These calculated values have been blurred a little, so none is exact

zinc-blende SiGe in F-43m, Sn_Ge-As_Si, an ordered alloy by approximate HSE06 (remark: As_Si–Sn_Ge(+1) can rearrange into a lower defect; Sn_Ge(0) can rearrange into a lower defect) -> binding energy (positive if they attract) (between neutral defects) 0.27 eV